According to ML-r²SCAN, As2CaO12Ta2Zn [P312, no. 149] has a shear modulus of 55 GPa.
At the ML-r²SCAN level, yttrium zirconate pyrochlore(110) shows an ionization energy of 5.7 eV.
According to ML-r2SCAN+rVV10, C11H10O3N2S [Cm, no. 8] has a predicted band gap of 2.9 eV.
At the ML-r²SCAN level, the As impurity in W at T = 700 K shows a free energy of segregation to grain boundaries of -1.9 eV.